According to ML-r²SCAN, Dy2MgInFeGe3 [P3m1] has a resistivity at 300 K of 87 μΩ cm. At the ML-r²SCAN level, tetragonal NaAlB2C6 [I41/amd] shows a resistivity at 300 K of 13.0 μΩ cm. At the ML-r²SCAN level, hexagonal Zr2NbB [P63mc] shows a resistivity at 300 K of 69 μΩ cm. At the ML-PBEsol + SOC level, rhombohedral Sr2GaSb3 [R3m] shows a resistivity at 300 K of 79 μΩ cm. According to ML-PBEsol, hexagonal ordered Hf0.5Ti0.5Pd3 [P63/mmc] has a resistivity at 300 K of 19.9 μΩ cm. According to ML-r²SCAN, cubic PtInAs [F-43m] has a resistivity at 300 K of 32.4 μΩ cm. At the ML-r²SCAN level, Sc3Fe3Ga2Si [P-62m] shows a resistivity at 300 K of 92 μΩ cm. According to ML-PBEsol + SOC, tetragonal Pd5AlP [P4/mmm] has a resistivity at 300 K of 15.9 μΩ cm.